Learned estimates of DFT results for possibly hypothetical materials:

When K₂LaBiTe₄ (P2/m) is calculated with ML-r2SCAN+rVV10, the electron band mass is 0.34 mₑ.

We ran ML-HSE06 + spin-orbit coupling on the interface of In₀.₈₁₂₅Al₀.₁₈₇₅As₀.₃₁₂₅P₀.₆₈₇₅ with Cd₀.₅₆₂₅Mg₀.₄₃₇₅S₀.₂₅Se₀.₇₅ grown on InP(001) (remark: this method failed a lab check) and found that its hole barrier from In₀.₈₁₂₅Al₀.₁₈₇₅As₀.₃₁₂₅P₀.₆₈₇₅ into Cd₀.₅₆₂₅Mg₀.₄₃₇₅S₀.₂₅Se₀.₇₅ is 0.91 eV.

When C₁₉H₁₃Br₂GaO₂S (P-1) is calculated with ML-r2SCAN+rVV10, the estimated energy gap is 2.65 eV.

When H₀.₅₇Si₀.₄₃ glass (mass density 1.948 g cm⁻³) is calculated with ML-r2SCAN+rVV10 (remark: a learned potential made the glass), the ΔE_form is 0.16 eV atom⁻¹.